{"formula": "tungsten oxytetrabromide", "sg": "I4, #79", "xc": "ML-r2SCAN+rVV10 and r2SCAN", "maximum longitudinal g coefficient [mV m/N]": 208}
{"formula": "Mg5Ir4Ga", "sg": "C2/m, #12", "xc": "ML-DFT (r2SCAN)", "ε2^inter(2 eV)": 18.8}
{"formula": "Ho2Ir3Si2", "sg": "C2/m", "xc": "ML-DFT (r2SCAN)", "K/μ": 2.18}
{"formula": "Gd2Cu2O2SeS", "sg": "P4mm", "case": "F on S's site, in the growth that favours it most", "xc": "ML-r2SCAN with HSE06 band edges", "remark": "further charges may be stable", "energy of formation for net charge +1 with the electron chemical potential at the VBM [eV]": 0.99}
{"formula": "Y2ZrCo3", "sg": "R-3m, #166", "xc": "ML-DFT (r2SCAN)", "cohesive energy Ec including the spin-orbit interaction [eV per atom]": 4.72}
{"formula": "Y2InTe4", "sg": "Cmcm, #63", "xc": "ML-r2SCAN+rVV10", "elastic constant C33 [GPa]": 67}
{"formula": "K3SiH7", "sg": "C2/m, #12", "xc": "ML-hybrid DFT (HSE06)", "predicted minimum direct band gap [eV]": 3.94}
{"formula": "Ag6NbVSe8", "sg": "P-4m2, #115", "xc": "ML-hybrid DFT (HSE06)", "refractive index": 2.29}